Estimates, from a fitted model

ML-estimated direct gap [electron volts]
BaAgAlSe₃ is 2.77
Rb₃CeI₆ is 2.57
CuBiTe₂O₈ is 2.52
Cs₂AgBiBr₀.₆I₅.₄ is 1.97
CsBaS₄P is 3.86
beryllium arsenide is 2.05
Ga₅AgGeSe₆S₄ is 2.42
CsNa₂P is 1.26
Eu3Tl2Ag2Sn2Te11 is 0.82
BaLaAuO3 is 3.29
RbBaBeCl5 is 7.66
NaFe₀.₉₉Al₀.₀₁O₂ is 3.18
Nd₀.₆Gd₁.₄O₃ is 5.46
MoRe₀.₀₁Se₁.₉₉ is 1.45
SnP₂S₂ is 1.77
KYTe₂ is 2.88
Mn₂S₇ is 2.04
S₅CuAs is 2.07
Li₂PdC₂ is 1.95
TeAs2N4O14 is 3.94
NiMoS₄ is 1.10
K₂Eu₃Ge₂Se₈ is 1.70
AlSb₀.₀₂P₀.₉₈ is 2.68
Nd₂NBr₃ is 3.62